All values below are estimates from a machine-learned model of what the named method would give, not calculations or measurements. Some random noise has been added.

For a defect pair in GaSb (F-43m) with one F atom in an interstitial position next to substitutional Na on the Ga site, we find the surrogate HSE06 binding energy (cost of moving the two defects far apart, all species neutral) to be about 0.8 eV.
System: a pair of adjacent defects in wurtzite ZnO comprising an extra Ni atom between lattice sites and an extra Cr atom between lattice sites (remark: all defects neutral); functional: surrogate HSE06; binding energy: 1.4 eV.
For a system consisting of bulk 2H-WSe2 with an interstitial Zn atom sitting right next to Li at an interstitial site, the surrogate HSE06 defect binding energy (pair and separate parts all uncharged, positive means bound) is about 0.8 eV.
The entry for the 1NN complex of Na occupying one Hf site with the Br-on-O substitution in polar orthorhombic HfO2 records the surrogate HSE06 pair binding strength (energy by which the neutral pair lies below its separate neutral constituents) as about 6.24 eV.
Method: surrogate HSE06; property: association energy (energy released on pairing, with all species neutral); structure: the Sc-on-Si substitution and one Ga atom in place of a host Si atom in adjacent positions in the SiO2 (P3221) lattice; value: about 0.4 eV.
Q: What is the surrogate HSE06 defect-defect binding energy for a vacant La site and Mn substituting for La on neighbouring sites in LaAlO3 (remark: all defects neutral)? A: 0.2 eV.
Density functional theory with surrogate HSE06 puts the neutral-pair binding energy (positive when the pair is more stable than its separate neutral parts) for a defect pair in ZnSe with an interstitial Ni atom next to the H_i defect at about 2.02 eV.
Result for a pair of adjacent defects in InP (F-43m) comprising substitutional Sc on the In site and the N interstitial, surrogate HSE06 level, binding energy (drop in energy from two distant neutral defects to one neutral pair): 1.79 eV.
The surrogate HSE06 neutral-state binding energy for the F interstitial directly beside the Pt_i defect in Si2N2O is 4.6 eV.
Evaluating the neutral binding energy (referenced to the two isolated neutral defects, positive if pairing is favoured) for Au at an interstitial site and Nb at a site normally held by Be on neighbouring sites in BeO with surrogate HSE06 gives about 2.61 eV.
Result for a complex of the As_O substitutional defect and the As_O substitutional defect at nearest-neighbour separation in Al2O3 (R-3c), surrogate HSE06 level, binding energy (separated minus paired, all defects neutral): 2.2 eV.
In the surrogate HSE06 description of the Mo-on-Al substitution and P substituting for N side by side in AlN (P63mc), the neutral-pair binding energy is about 1.35 eV.
For one P atom in place of a host O atom directly beside Sb at a site normally held by O in litharge-type SnO (remark: all defects neutral), the surrogate HSE06 defect-defect binding energy is about 0.2 eV.
